Properties predicted by machine learning for possibly hypothetical materials (not simulated directly):

Compound & Symmetry & Functional & low-frequency dielectric constant \\
\hline
K2Zn3O4 & C2/c & ML-PBEsol+U & 10.6 \\
Be$_5$BO$_5$N & P3m1 & ML-r2SCAN meta-GGA & 7.3 \\
SrSnS$_2$O$_8$ & P$\bar{3}$ & ML-r2SCANh & 23.1 \\
Tb$_3$SbO$_3$ & C2/m & ML-r2SCAN meta-GGA & 25.3 \\